Learned estimates of DFT results

Task: estimate the ML-r2SCANh result for lithium uranium nitride (LiUN2) (I41/amd) (remark: without LO-TO splitting).
Answer: ω_max(Γ) 531 1/cm

Q: What does ML-r2SCAN+rVV10 with HSE06 band edges give for ZrSe2 monolayer/Ag (100) (remark: this method failed a lab check)?
A: The φ_Bn is 0.23 eV.

Q: What does ML-DFT (r2SCAN) give for scandium zirconium nickel germanide (ScZr2Ni4Ge4) (P42/mmc) (remark: without LO-TO splitting)?
A: The ω_max(Γ) is 302 1/cm.

Q: What does ML-r2SCAN+rVV10 give for ordered SrTe0.25Se0.75 (11-20) (R3m)?
A: The E_vac − E_VBM is 4.78 eV.

Q: What does ML-r2SCAN+rVV10 give for α-In2Se3 monolayer (tetrahedral In down)/In (001)?
A: The unrelaxed work of separation W_sep is 0.29 J/m^2.

Q: What does ML-DFT (PBEsol) give for BaH2PdCl (Cmcm)?
A: The intrinsic resistivity at 300 K is 34.1 uOhm cm.

Task: estimate the ML-DFT (r2SCAN) result for K2Si2Se5 (Cmcm).
Answer: static relative permittivity 7.6

Task: estimate the ML-r2SCAN+rVV10 result for the YIr2 (110)/SrMg2Bi2 (0001) interface (remark: this method failed a lab check).
Answer: work of separation W_sep 2.31 J/m^2

Task: estimate the ML-DFT (r2SCAN) result for cobalt scandium niobium oxide (CoSc5Nb6O24) (P-1).
Answer: electron band mass 14.3 m₀

Q: What does ML-r2SCAN+rVV10 give for amorphous Ge38Ga21Se41 (remark: a learned potential made the glass)?
A: The formation energy is -0.23 eV atom⁻¹.

Q: What does ML-DFT (r2SCAN) give for the (061) surface of Y2Ni2Sb (Cmmm)?
A: The WF is 3.60 eV.

Task: estimate the ML model of the study of a defect (r2SCAN+rVV10, against HSE06's band edges) result for N at an interstitial site (N_i) in HgGaSbTe (R3m) (remark: further charges may be stable).
Answer: defect formation enthalpy at mid-gap E_F under the growth conditions most favourable to the defect 3.64 eV